Neural-network predictions for real and hypothetical materials.

[ML-r²SCAN] Ca7Sr2BAsO9 in P6_3/mmc: mh = 1.84 m_e
[ML-r2SCAN, averaged at 300 K, over all directions] Al3Y13GeTe4Se18 in C2/m: mean hole effective mass mh* = 1.97 m_e
[ML-r²SCAN] Mn3Pr2Sb4S12 in P-1: mh = 2.81 m_e
[ML-r²SCAN] Ca6SeTe5 in C2/m: mh = 0.61 m_e
[ML-r2SCAN+U+rVV10] In3Mo2Cl9 (indium molybdenum chloride) in P6_3/mmc: mh = 3.23 m_e
[ML-HSE06 with spin-orbit coupling where it matters, averaged at 300 K, over all directions] CsSc2Zr2N5 (cesium scandium zirconium nitride) in P2_1/m: average hole effective mass (HSE06) = 0.88 m_e
[ML-r2SCAN+rVV10] Li3P25H18Se6O in P2_1: mh = 4.6 m_e
[ML-r²SCAN] DyPSe3S in I4_1/acd: mh = 1.30 m_e
[ML-HSE] CaCu3V4O12 (calcium copper vanadium oxide) in R-3: mh = 3.2 m_e
[ML-r²SCAN] NbMgLaBaO6 in F-43m: mh = 2.02 m_e
[ML-r²SCAN] CaB4Se7 in Pmn2_1: mh = 1.35 m_e
[ML-r2SCAN+rVV10] KInZrCl6 (potassium indium zirconium chloride) in P-31c: mh = 2.35 m_e
[ML-r²SCAN] SrSc4Se7 (strontium scandium selenide) in Pmn2_1: mh = 0.71 m_e
[ML-r²SCAN] Al2Eu4LiNaF16 in I4mm: mh = 48 m_e
[ML-r²SCAN] Ba2CeTa2N6 (barium cerium tantalum nitride) in I4/mmm: mh = 0.91 m_e
[ML-r2SCAN+rVV10] KSrVSe4 (potassium strontium vanadium selenide) in R3m: mh = 0.87 m_e
[ML-r2SCAN+rVV10] Na5LiBr6 (sodium lithium bromide) in C2/m: mh = 2.28 m_e
[ML-r²SCAN] Sr10N5At4Cl in P1: mh = 17.1 m_e
[ML-r2SCAN+rVV10] Na2OsCl6 (sodium osmium chloride) in R-3: mh = 5.8 m_e
[ML-r2SCAN+rVV10] TiCs2Te2Se in C2/m: mh = 1.81 m_e
[ML-r2SCAN+rVV10] SrSiAs2 in I-42d: mh = 0.319 m_e
[ML-r2SCAN+rVV10] Sr7SeCl12 in R-3: mh = 7.8 m_e
[ML-r2SCAN+U] Pb2Mn3(NiAsO4)2(AsO4)2 in P21/c: mh = 16.3 m_e
[ML-r2SCAN+rVV10] Rb2AsTe3 in P2_1/c: mh = 1.89 m_e
[ML-r²SCAN] RhV3O9 (rhodium vanadium oxide) in C2/c: mh = 2.83 m_e
[ML-r²SCAN] Li2HfH6 in Cmmm: mh = 0.68 m_e
[ML-r²SCAN] Rb2Cu2RhO4 in Fmmm: mh = 4.4 m_e
[ML-r2SCAN, averaged at 300 K, over all directions] LiAgCaSiS4 in P21: mean hole effective mass mh* = 0.94 m_e
[ML-r²SCAN] Sc2YGe3F21 in Cm: mh = 20.4 m_e
[ML-r2SCAN+rVV10] Bi6GeTe10 in R-3m: mh = 0.293 m_e
[ML-r²SCAN] ThPu2O6 (thorium plutonium oxide) in P-3m1: mh = 4.7 m_e
[ML-r²SCAN] ZnIn2SnO6 (zinc indium tin oxide) in R3: mh = 4.0 m_e